- Ti3AlC (110) (Pm-3m)/CaWO4 (112) (I4_1/a) Schottky contact: ML-r2SCAN+rVV10 with HSE06 band edges (remark: this method failed a lab check) Schottky barrier Φ_n 0.65 eV
- c-BN (110) with a MgY overlayer: ML-DFT (r2SCAN) interface energy E_int 2.07 J/m2
- ZnS (001) with a PdGe overlayer: ML-r2SCAN with HSE06 band edges (remark: this method failed a lab check) Schottky barrier Φ_n 1.62 eV
- SiC (P3m1), N on C's site: ML-r2SCAN with HSE06 band edges (remark: further charges may be stable) (0/+1) defect level above the top of the valence band 2.71 eV
- B-type pentoxide-structured Ta2O5 (100)–Mo (110) interface: ML-r2SCAN+rVV10 with HSE06 band edges Schottky barrier Φ_n 1.03 eV
- PrNdS4 (R3), (11-20) slab, from the bulk band edges: ML-hybrid DFT (HSE06) (remark: 4f levels left out) ionisation energy 5.47 eV
- Ba3Tl20Ge16S27 (P-1): ML-r2SCAN+rVV10 (remark: without LO-TO splitting) maximum zone-center phonon frequency (no LO-TO splitting) 370 cm^-1
- SrxPb1−xTiO3 (x = 0.5)/AgTaO3, strained to LaScO3 (001): an ML model of a dielectric-dependent hybrid+SOC (remark: this method failed a lab check) valence band offset (Sr0.5Pb0.5TiO3 relative to AgTaO3) 0.38 eV
- NaNbN2 (R-3m), Na on N's site, in the growth that favours it most: ML-r2SCAN+rVV10 with HSE06 band edges (remark: further charges may be stable) defect formation energy with E_F halfway between the VBM and CBM 3.27 eV
- amorphous Si54Zr46 oxynitride with 49% N: ML-DFT (r2SCAN) (remark: a learned potential made the glass) DC dielectric constant 15.3
- HfO2 (001) (P4_2/nmc)/CaMg2N2 (0001) (P-3m1) interface: ML-r2SCAN+rVV10 with HSE06 band edges valence band offset (HfO2 relative to CaMg2N2) -3.80 eV
- amorphous 21.9In2O3-38.4SnO2-15.1Ga2O3-24.7ZnO (mol%): ML-r2SCAN+rVV10 (remark: a learned potential made the glass) formation energy per atom (E_form) -1.79 eV atom⁻¹
- GaSiAsO5 (Cmcm): ML-r2SCAN+rVV10 CBM effective mass 0.91 m0
- PbSnxTi1−xO3 (x = 0.25)/LaScO3, strained to BiScO3 (001): an ML model of a dielectric-dependent hybrid+SOC (remark: this method failed a lab check) valence band offset (PbSn0.25Ti0.75O3 relative to LaScO3) 0.92 eV
- β-YF3-structured YF3 (111)–Al3Sc (111) interface: ML-r2SCAN+rVV10 with HSE06 band edges Schottky barrier Φ_n 3.38 eV
- amorphous Sb22Ge17Te61: ML-r2SCAN+D3 (remark: a learned potential made the glass) predicted electronic band gap ignoring tail states 0.94 eV
- Ca3Ag4In4 (Immm): ML-DFT (r2SCAN) shear modulus 18.7 GPa
- ZrSe2 monolayer/CuZn (110): ML-r2SCAN+rVV10 with HSE06 band edges (remark: this method failed a lab check) Schottky barrier Φ_n 0.24 eV
- ScN6In (P63mc): ML-DFT (r2SCAN) high-frequency dielectric constant ε_∞ 4.68
- LiC (112) (Immm)/Pb2ZrTiO6 (100) (I4mm) [perovskite (110)] interface: ML-r2SCAN+rVV10 (remark: this method failed a lab check) separation work 1.36 J/m2
- TiZn2CrSb3O12 (P2/c): ML-r2SCAN+U predicted energy gap 1.14 eV
- Na5Ag3Ti4O12 (C2/m): ML-hybrid DFT (HSE06) total (electronic + ionic) dielectric constant 21.4
- Ca3CdZnAs2S2 (P2/m), N on S's site, in the growth that favours it most: ML-r2SCAN+rVV10 with HSE06 band edges (remark: further charges may be stable) defect formation energy with E_F halfway between the VBM and CBM 1.28 eV
- CaLaInCo7Mo7 (I4/mmm), neutral vacant Mo site, in the molybdenum-rich limit: ML-DFT (r2SCAN) E_f 1.87 eV